Rough figures, taken from calculations and perturbed at random

approximate HSE run on monoclinic hafnium oxide, complex of a Sc-on-Hf substitution and an interstitial Li atom finished: binding energy (positive if they attract) (Sc_Hf(0) + Li_i(+1) → Sc_Hf–Li_i(+1)) = 0.34 eV